Machine-learning estimates:

When hexagonal NbN (101̄0) grown on rhombohedral NaInSe₂ (101̄4) is calculated with ML-r2SCAN+rVV10 (remark: this method failed a lab check), the interface separation energy is 0.5 J/m2.

We ran ML-r2SCAN+rVV10 on amorphous Te₀.₈₁W₀.₁₉ (remark: a learned potential made the glass) and found that its density is 6.4 g cm⁻³.

When the Ru₂Si/InAlP₂ (110) interface is calculated with ML-r²SCAN, the areal energy density of the interface is 0.7 J/m2.

We ran ML-r²SCAN on the (1 0 1) face of tetragonal TaPd₃Au₄ (P4mm) and found that its vacuum work function is 4.9 eV.